Machine-learning estimates for possibly hypothetical materials (not first-principles results)

formula  symmetry  case  method  remark  E(+1/0) - E_VBM [eV]
ordered Sr0.75Ca0.25O  Cmmm  substitutional Nb impurity at the Sr site (NbSr)  ML-HSE06  further charges may be stable  4.12